We used a machine-learned model to estimate what the named method would give for every value below; these are not calculations or measurements. Some random noise has been added.

We consider the Cr(110)/N-ended TaN(11-21) (ε-TaN structure) stack with F at an areal density of 10.0 nm^-2 between the layers (remark: not checked against measurements), for which the estimated r2SCAN film-substrate work of separation (including relaxation, with the impurity remaining on the surface where it is more stable) is 1.10 J/m².
Q: What is the estimated HSE06 binding energy (drop in energy from two distant neutral defects to one neutral pair) for Ba occupying one Ca site adjacent to Se substituting for F in CaF2 (Fm-3m)? A: about -0.8 eV.
Property: pairwise binding energy; system: one B atom in an interstitial position and one Br atom in place of a host N atom side by side in wurtzite GaN (remark: all defects neutral); estimated HSE06 value: -0.25 eV.
Entry for the H_Te substitutional defect next to a single B atom replacing Zn in ZnTe (F-43m): estimated HSE06 defect binding energy (pair and separate parts all uncharged, positive means bound) = 1.23 eV.
The estimated r2SCAN functional places the bulk-to-interface transfer energy (dopant energy at the best interface site minus that in the semiconductor) for Hf at an interstitial site located at the Si(001)/amorphous Ga0.9Al0.1O1.5 boundary (remark: an idealized interface; a learned potential made the glass) at -3.1 eV.
For a system consisting of the interface between Ir(111) and Na2O(111) (antifluorite structure) containing 3.8 atoms/nm² of Cl (remark: this method failed a lab check: a work of adhesion's change between two substrates), the estimated r2SCAN+rVV10 relaxed film-substrate work of separation is 0.73 J/m2.
For the In(101)/rock salt-type VC(110) interface after the addition of H at 1.19 monolayer coverage (remark: not checked against measurements), the separation energy per unit area (after relaxation, impurity kept on the side that minimizes the energy) expected from estimated r2SCAN is 0.4 J/m².
Next is the Al_Ge substitutional defect in the first coordination shell of the Hf_Ge substitutional defect in Ge (Fd-3m), where estimated HSE06 puts the binding energy (cost of moving the two defects far apart, all species neutral) at -0.35 eV.
For the interfacial segregation energy (energy at the preferred interface site, taking the semiconductor interior as zero) of the Li_i defect at the Sc2Pt/Si(111) interface (remark: an idealized interface), estimated r2SCAN yields about 0.03 eV.
Note on the Bi(0001)/LaB6(111) (calcium hexaboride structure) interface after the addition of an amount of H equivalent to 1 ML (remark: this method has passed no lab check, and failed one on pairs that react): relaxed film-substrate work of separation with estimated r2SCAN+rVV10 is 0.3 J/m2.
Next is interstitial Cr at the junction of TiAl3 (D022) and Ge(111) (remark: an idealized interface), where estimated r2SCAN puts the segregation energy (dopant energy at the best interface site minus that inside the semiconductor) at -2.9 eV.
Density functional theory with estimated HSE06 puts the pair binding energy (energy of the isolated neutral defects minus that of the neutral pair) for a defect pair in germanium with one Nb atom in place of a host Ge atom next to P occupying one Ge site at 1.3 eV.
If you need the neutral binding energy (referenced to the two isolated neutral defects, positive if pairing is favoured) for La2O3 containing the Au_La substitutional defect and C on the O sublattice as nearest neighbours, estimated HSE06 gives 2.8 eV.
If you need the segregation energy (energy change on moving the dopant from inside the semiconductor to its most stable interface site) for Sb occupying one Si site at the interface that Si(110) forms with ZrC (remark: an idealized interface), estimated r2SCAN gives -0.83 eV.
We report the estimated HSE06 complex binding energy (sum of the two neutral formation energies minus that of the neutral pair) for a substitutional Pt atom paired with a single Na interstitial at nearest-neighbour distance in silicon as 1.0 eV.
The estimated r2SCAN functional places the best-site segregation energy (interface minus semiconductor interior) for a single Ag interstitial at an interface site in the Er/Si(001) stack (remark: an idealized interface) at -2.95 eV.
Turning to a single N interstitial at the boundary between SiGe(110) and a film of Re (remark: an idealized interface), the estimated r2SCAN bulk-to-interface segregation energy amounts to about -1.8 eV.
